Values estimated by a neural network for materials that may not exist.

At the ML model of a dielectric-dependent hybrid + SOC level, the junction between SrHfO3 and LaScO3 grown on LaInO3(001) (remark: this method failed a lab check) shows a conduction band lineup (LaScO3 measured from SrHfO3) of 0.20 eV.